Ba$_{5}$Y$_{2}$TaTlO$_{12}$ (001) in Cm was studied in ML-RPBE, where its RPBE adsorption energy of H equals -0.63 eV.

Within ML-RPBE, BiRh$_{2}$P$_{2}$ (103) in I4/mmm is found to have a ΔE_OOH* (RPBE) of 3.29 eV.

Within an ML model of the study of adsorption in HSE06 (starting from r2SCAN's structures), Y$_{4}$MgTe$_{5}$ (110) in I4/m is found to have a ΔE_H* (HSE06) of -0.47 eV.

Within an ML model of the study of adsorption in HSE06+D4 (starting from r2SCAN+rVV10's structures), pentavanadium octasulfide (11$\bar{1}$) in C2/m is found to have a HSE06+D4 adsorption energy of hydrogen of 0.05 eV.

Within an ML model of the study of adsorption in HSE06 (starting from r2SCAN's structures), Pt$_{3}$Zn$_{3}$Al$_{2}$ (112) in Pmmm is found to have a ΔE_H* (HSE06) of -0.37 eV.

RhPdP (331) in F$\bar{4}$3m was studied in ML-RPBE, where its RPBE adsorption energy of S equals -0.65 eV.

Within ML-DFT (r2SCAN), CrScP$_{2}$ (10$\bar{1}$0) in P6$_{3}$mc is found to have an O adsorption energy (r2SCAN) of -1.06 eV.

Within ML-DFT (r2SCAN), the (100) surface of MgZnSi2As4 in I-4 is found to have a C adsorption energy (r2SCAN) of 3.04 eV.

The (111) surface of LiAlO2 in P41212 was studied in ML-RPBE, where its RPBE adsorption energy of C equals 4.12 eV.

cadmium orthosilicate (201) in Pnma was studied in ML-RPBE, where its RPBE adsorption energy of O equals 3.33 eV.

Within ML-RPBE, Y$_{3}$GaC (100) in Pm$\bar{3}$m is found to have a RPBE adsorption energy of N of -2.24 eV.

CaRu$_{4}$Ga$_{3}$ (114) in I4/mmm was studied in ML-DFT (r2SCAN), where its O adsorption energy (r2SCAN) equals -0.82 eV.